Sn4Y3Ca3Sr4 (space group Amm2) by ML-r2SCAN meta-GGA → plasma frequency 1.14 eV
Ag2P3O10 (space group Cm) by ML-r2SCAN+rVV10, from the Fermi surface → average plasma frequency 0.70 eV
TiCrSi (space group P63/mmc) by ML-r2SCAN meta-GGA → intraband plasma energy at the r2SCAN level 2.75 eV
VGaPt3Zn (space group Cmcm) by ML-r2SCAN meta-GGA → plasma frequency 3.04 eV
PtPdTi8 (space group Fmm2) by ML-r2SCAN meta-GGA → plasma frequency 2.73 eV
TiPa (space group Cmcm) by ML-r2SCAN, from the Fermi surface → average plasma frequency 4.70 eV
Ti4HfS8 (space group P1) by ML-r2SCAN meta-GGA → plasma frequency 1.58 eV
Ba5Mg2Sn (space group I4/mmm) by ML-r2SCAN meta-GGA → plasma frequency 1.90 eV
Ac15AgTe12Au2 (space group Imm2) by ML-r2SCAN+rVV10 → plasma frequency 2.10 eV
Tl2PdCa (space group Cmcm) by ML-r2SCAN meta-GGA → plasma frequency 4.84 eV
Cu5As (space group P-62m) by ML-r2SCAN meta-GGA → plasma frequency 5.98 eV
In2ZnTi5 (space group I41/amd) by ML-r2SCAN meta-GGA → plasma frequency 1.97 eV